Predictions of a model fitted to DFT for real and hypothetical materials.

Crystal  Symmetry  Method  DOS(EF) [per eV per atom]
RhMn4W  F-43m  ML-DFT (r2SCAN)  0.78